Output of a DFT surrogate for real and hypothetical materials (not first-principles results)

## Hf2Ag2Sb [R-3, no. 148]
ML-r2SCAN+rVV10 results
visible light transmittance of a 10 nm film: 24.4 %